Estimated by a model fitted to DFT

Q: What does ML-HSE06 give for a pair made of selenium replacing oxygen and chlorine replacing oxygen in baddeleyite (zirconia) (remark: shallow levels aren't counted)?
A: The (−/0) thermodynamic transition level above the valence band edge is 4.95 eV.

Q: What does ML-predicted HSE06 give for As on Si's site next to interstitial Cr in 4H-SiC (P63mc)?
A: The pairing energy (> 0 is attractive) for neutral pair from neutral constituents is 0.9 eV.

Q: What does surrogate HSE06 give for a pair made of silicon replacing hafnium and arsenic replacing oxygen in polar orthorhombic hafnium oxide (Pca21) (remark: shallow levels aren't counted)?
A: The (+/3+) thermodynamic transition level above the valence band edge is 2.43 eV.